Estimates, from a fitted model

# ML-estimated thermal conductivity [W/(m K)]; ML-estimated bulk modulus B [GPa]; ML-estimated formation enthalpy [eV/atom]; ML-estimated Debye temperature [kelvin]; ML-estimated atomic volume [Å³]
Fe<sub>0.68</sub>Yb<sub>1.32</sub>Si<sub>2</sub>O<sub>7</sub> 4.32 140 -3.2 496 11.99
NaFe<sub>2</sub>Se<sub>3</sub> 2.56 23 -0.63 189 23.1
RbCaPS4 1.30 22 -1.3 236 26.1
SnSr<sub>4</sub>Ba<sub>12</sub>As<sub>2</sub>O<sub>23</sub> 0.97 78 -2.8 309 18.08
SiAg<sub>2</sub>Se<sub>3</sub> 0.216 47 -0.34 178 24.0
CoHfSi 6.3 180 -0.9 386 14.48
Ca<sub>3</sub>O<sub>6</sub>Rh<sub>2</sub> 3.63 150 -2.3 423 11.87
LuPrTe<sub>3</sub> 0.97 51 -1.6 187 31.8
AgRb<sub>3</sub>Te<sub>2</sub> 0.84 15 -1.0 118 44.3
Ir<sub>2</sub>Yb<sub>2</sub>S<sub>7</sub> 4.84 90 -1.2 263 18.74
Cd<sub>12</sub>Mg<sub>3</sub>YbKTe<sub>17</sub> 1.06 34 -0.68 152 33.8
KLuW<sub>2</sub>S<sub>8</sub> 1.68 24 -1.0 175 25.1
TiLi<sub>2</sub>Se<sub>3</sub> [C2/c] 0.98 41 -1.3 262 19.14
InK<sub>3</sub>P<sub>2</sub> 1.52 22 -0.52 225 31.5
BaH<sub>4</sub>SO<sub>6</sub> 1.08 34 -1.8 292 11.44
GaCdErS<sub>4</sub> 1.84 60 -1.4 256 23.1